Approximate values from a learned model for real and hypothetical materials (not simulated directly).

When In15Ge2Bi9Se4S36 (space group P-1) is calculated with ML-evGW0, the estimated band gap is 2.11 eV.